Approximate values from a learned model for real and hypothetical materials

- AlGa₃N₄(010) (Cm) [wurtzite (11-20)]/SrHfO₃(010) (Pnma) heterojunction: ML-r²SCAN+rVV10 with HSE06 band edges valence-band edge of AlGa₃N₄ above that of SrHfO₃ 1.4 eV
- amorphous Ge20Te29Se51: ML-r²SCAN+rVV10 (remark: a learned potential made the glass) elastic modulus 16 GPa
- TaV₃ [Fm3̄m, #225], (110) facet: ML-r2SCAN electron work function 4.7 eV
- amorphous Ga₁₅Al₇Ge₄₃S₃₅: an ML model of a learned potential density 3.9 g/cm³
- VRu₅ [Cm, #8]: ML-r2SCAN compression modulus 310 GPa
- Ba₄NaLi₃Bi₄Se₁₂ [P2₁/m, #11], (100) facet: ML-r2SCAN ionization potential (IP) 5.1 eV
- SnCrTiO₆ [P4₂nm, #102]: ML-HSE06 predicted bandgap 2.0 eV
- amorphous Al2Hf2O7 on AlGaAs2: ML-r²SCAN with hybrid band edges (remark: a learned potential made the glass; this method failed a lab check) CBO (Al₂Hf₂O₇ relative to AlGaAs₂) 1.5 eV
- NaNb₈Al [Pmma, #51]: ML-r²SCAN+rVV10 predicted bandgap 0.0 eV
- 1L SnSe₂ in contact with AuAl₂(111): ML-r²SCAN+rVV10 unrelaxed work of adhesion 2.4 J m⁻²
- Ba₂GeH₄Pb₄Se₁₂ [Pna2₁, #33], 300 K: ML-r²SCAN+rVV10 monoisotopic lattice thermal conductivity 0.4 W m-1 K-1
- Fe₃Ir₂Ru₂Pb [P4/mmm, #123]: ML-r2SCAN free-carrier plasma frequency 3.4 eV